Approximate values from a learned model for real and hypothetical materials

formula  symmetry  method  result
melt-quenched amorphous Si$_{27}$Sc$_{4.5}$La$_{3.1}$O$_{65.4}$  -  an ML model of a learned potential  density ρ 2.72 g cm⁻³
ordered Cd0.8Zn0.2S(01-12) surface  R3m, rhombohedral  ML-r2SCAN+rVV10  γ_surf 0.59 J m-2